Neural-network predictions for materials that may not exist (not first-principles results):

1. triclinic IBr4 (P1, No. 1), at 300 K: ML-r2SCAN+rVV10 lattice thermal conductivity without isotope scattering 0.39 W/m·K
2. aluminate sodalite Sr4Al6O12S: ML-r2SCAN+D4 G-modulus 31.7 GPa
3. monoclinic NiFe3O5F (C2, No. 5): ML-r2SCAN+U (remark: without LO-TO splitting) ω_max(Γ) 687 1/cm
4. tetragonal La2NiSn12 (P4/nbm, No. 125): ML-r2SCAN unscreened plasma frequency 3.75 eV
5. Li6Mn9O20 (P-1), (11-1) surface: ML-r2SCAN+rVV10 γ_surf 1.06 J m-2
6. Hf(0001) on B-ended NbB2(0001) (aluminium diboride structure): ML-r2SCAN+rVV10 (remark: this method failed a lab check) W_sep 6.00 J m-2
7. Hf3Th3W4N8 (Pmm2): ML-r2SCAN electron-phonon resistivity at 300 K 26.3 μΩ-cm
8. tetragonal GaF3 (P4/nmm, No. 129): ML-r2SCAN static k value 6.08
9. amorphous Te11Sb16Se73: ML-r2SCAN (remark: a learned potential made the glass) static dielectric constant ε_0 19.1
10. Y3PSe2 (Immm): ML-r2SCAN unscreened plasma frequency 4.83 eV
11. LiZnF3 (P1): ML-r2SCAN r2SCAN electronic dielectric constant 2.17
12. monoclinic RbTb14Tl3S12Cl22 (P2/c, No. 13), (100) surface plane, from the bulk band edges: ML-r2SCAN+rVV10 (remark: 4f levels left out) valence band maximum below the vacuum level 5.55 eV
13. Sc3GaPt2 (P4/mmm): ML-r2SCAN compression modulus 121 GPa
14. film of P6/mmm hafnium diboride (10-11) on R-3m Bi2GeTe4(0001): ML-r2SCAN+rVV10 (remark: this method failed a lab check) W_sep 0.88 J m-2
15. amorphous Al0.42Zr0.36Ta0.22O1.9: ML-r2SCAN (remark: a learned potential made the glass) static dielectric constant ε_0 16.2
16. monoclinic Mg2Bi3I8 (C2/m, No. 12): ML-HSE06 high-frequency dielectric constant 5.55